Estimated by a model fitted to DFT

{"compound": "NbPd3 (101) (I4/mmm) on top of GdScO3 (110) (Pnma)", "method": "ML-estimated r2SCAN+rVV10", "remark": "this method failed a lab check: work of separation", "ideal work of separation [J m-2]": 2.51}
{"compound": "Pd(111) on SrO-ended SrTiO3(001) (cubic perovskite structure)", "method": "ML-estimated r2SCAN+rVV10", "remark": "this method failed a lab check: a work of adhesion's change between two substrates", "ideal work of separation [J m-2]": 1.08}
{"compound": "Nb4AlC3 (0001) (P6_3/mmc) on top of NbIr3 (100) (Pm-3m)", "method": "ML-estimated r2SCAN+rVV10", "ideal work of separation [J m-2]": 6.26}
{"compound": "PtTe2 (0001) (P-3m1) on top of BeS (111)B (F-43m)", "method": "ML-estimated r2SCAN+rVV10", "remark": "this method failed a lab check: work of separation", "ideal work of separation [J m-2]": 0.38}
{"compound": "C2/m Pt3Si(11-1) on F-43m SiGe(110)", "method": "ML-estimated r2SCAN+rVV10", "remark": "this method failed a lab check: work of separation", "ideal work of separation [J m-2]": 2.94}
{"compound": "PtCoO2 (01-12) (R-3m) on top of BeF2 (10-10) (P3_121)", "method": "ML-estimated r2SCAN+rVV10", "remark": "this method failed a lab check: work of separation", "ideal work of separation [J m-2]": 0.87}
{"compound": "Fm-3m Li2S(110) on Pa-3 MgTe2(110)", "method": "ML-estimated r2SCAN+rVV10", "ideal work of separation [J m-2]": 0.54}
{"compound": "AgTaF6 (001) (P4_2/mcm) on top of MgSiN2 (100) (Pna2_1)", "method": "ML-estimated r2SCAN+rVV10", "ideal work of separation [J m-2]": 1.29}
{"compound": "Ni3C (10-14) (R-3c) on top of LiGa (100) (Fd-3m)", "method": "ML-estimated r2SCAN+rVV10", "ideal work of separation [J m-2]": 3.26}
{"compound": "Fe3O4 (100) (Fd-3m) on top of PbS (110) (Fm-3m)", "method": "ML-estimated r2SCAN+rVV10", "remark": "this method failed a lab check: work of separation", "ideal work of separation [J m-2]": 0.78}
{"compound": "FeCo (110) (Pm-3m) on top of BP (110) (F-43m)", "method": "ML-estimated r2SCAN+rVV10", "remark": "this method failed a lab check: work of separation", "ideal work of separation [J m-2]": 3.27}
{"compound": "TaSe3 (001) (P2_1/m) on top of Pt2Ge (10-10) (P-62m)", "method": "ML-estimated r2SCAN+rVV10", "ideal work of separation [J m-2]": 1.19}
{"compound": "Pnma Fe3C(010) on P-3m1 Sb2Te(0001)", "method": "ML-estimated r2SCAN+rVV10", "ideal work of separation [J m-2]": 2.18}
{"compound": "Cd (0001)/WO3 (001) (monoclinic tungsten trioxide structure) interface", "method": "ML-estimated r2SCAN+rVV10", "remark": "this method failed a lab check: a work of adhesion's change between two substrates", "ideal work of separation [J m-2]": 0.6}
{"compound": "AgAlS2 (101) (I-42d) on top of Ba4Sb2O (001) (I4/mmm)", "method": "ML-estimated r2SCAN+rVV10", "ideal work of separation [J m-2]": 1.07}
{"compound": "P63/mmc PtSn(10-11) on P4/mmm BaNb4O6(001)", "method": "ML-estimated r2SCAN+rVV10", "ideal work of separation [J m-2]": 1.38}